Calculated results with some random noise added

{"compound": "gallium nitride (GaN)", "system": "migration of the sulfur interstitial, q = 0", "method": "approximate DFT-r2SCAN", "migration barrier (within the (0 0 1) plane) [eV]": 1.29}
{"compound": "Au", "space_group": "Fm-3m", "system": "Co migration by the vacancy mechanism, fcc, on Au's site, paired with a vacancy of Au", "method": "approximate DFT-r2SCAN", "migration barrier (in all three dimensions) [eV]": 0.59}
{"compound": "ordered zinc-blende In₀.₅Ga₀.₅As", "space_group": "No. 115", "system": "migration of the ruthenium interstitial, q = +1, unpaired electrons: 1", "method": "approximate DFT-r2SCAN", "remark": "The search reached its limit of time before it had tried every likely hop, so a lower path is likelier than usual", "migration barrier (within the (0 0 1) plane) [eV]": 0.26}
{"compound": "magnesium oxide (MgO)", "system": "migration of the gallium interstitial, q = +3", "method": "approximate DFT-r2SCAN", "migration barrier (in all three dimensions) [eV]": 0.78}
{"compound": "zinc-blende boron nitride", "space_group": "No. 216", "system": "migration of the indium interstitial, q = +3", "method": "approximate DFT-r2SCAN", "remark": "In r2SCAN a form with the displaced host atom further from the guest, or the host further rearranged, lies up to 0.3 eV below the lowest compact form", "migration barrier (in all three dimensions) [eV]": 4.31}
{"compound": "bixbyite indium(III) oxide", "space_group": "No. 206", "system": "migration of the vanadium interstitial, q = +3, unpaired electrons: 2", "method": "approximate DFT-r2SCAN", "migration barrier (in all three dimensions) [eV]": 1.21}
{"compound": "zinc telluride (ZnTe)", "system": "migration of the Mg_Zn–V_Zn pair, q = -2", "method": "approximate DFT-HSE06", "migration barrier (in all three dimensions) [eV]": 1.17}
{"compound": "β-silicon nitride", "space_group": "No. 176", "system": "migration of the lithium interstitial, q = +1", "method": "approximate DFT-r2SCAN", "migration barrier (along [0 0 1]) [eV]": 0}
{"compound": "rutile germania", "space_group": "No. 136", "system": "migration of the copper interstitial, q = +2, unpaired electrons: 1", "method": "approximate DFT-r2SCAN", "migration barrier (along [0 0 1]) [eV]": 0.17}
{"compound": "4H-silicon carbide", "space_group": "No. 186", "system": "migration of the sulfur interstitial, q = 0", "method": "approximate DFT-HSE06", "migration barrier (within the (0 0 1) plane) [eV]": 1.45}
{"compound": "AlAs", "space_group": "F-43m", "system": "Zn migration by the interstitial mechanism, zinc-blende, charge 0", "method": "approximate DFT-r2SCAN", "migration barrier (in all three dimensions) [eV]": 0.91}
{"compound": "corundum aluminum oxide", "space_group": "No. 167", "system": "migration of the tantalum interstitial, q = +2, unpaired electrons: 1", "method": "approximate DFT-r2SCAN", "migration barrier (along [0 0 1]) [eV]": 2.59}
{"compound": "YOF", "space_group": "R-3m", "system": "Ag migration by the interstitial mechanism, rhombohedral, charge +1", "method": "approximate DFT-HSE06", "migration barrier (in all three dimensions) [eV]": 2.11}
{"compound": "bulk 2H-tungsten diselenide", "space_group": "No. 194", "system": "migration of the chromium interstitial, q = +1, unpaired electrons: 5", "method": "approximate DFT-r2SCAN", "migration barrier (within the (0 0 1) plane) [eV]": 0.79}
{"compound": "hexagonal lanthana", "space_group": "No. 164", "system": "migration of the In_La–V_La pair, q = -3", "method": "approximate DFT-HSE06", "migration barrier (within the (0 0 1) plane) [eV]": 1.32}
{"compound": "wurtzite beryllium oxide", "space_group": "No. 186", "system": "migration of the platinum interstitial, q = +2", "method": "approximate DFT-r2SCAN", "migration barrier (in all three dimensions) [eV]": 0.77}